Estimated by a model fitted to DFT

Within surrogate HSE06, Mg at a site normally held by Si and the B-on-C substitution on neighbouring sites in 4H-SiC (remark: shallow levels aren't counted) is found to have a transition level above valence band (+2/+1) of 0.11 eV.
Diffusing Al interstitials in the -1 charge state in monoclinic HfO2 was studied in ML-predicted HSE06, where its diffusion barrier equals 2.17 eV.